Approximate values from a learned model for materials that may not exist (not simulated directly):

Q: What does ML-r2SCAN meta-GGA give for a LiGdTe2(10-14) slab (space group R-3m) (from the bulk band edges)?
A: The ionization energy is 4.99 eV.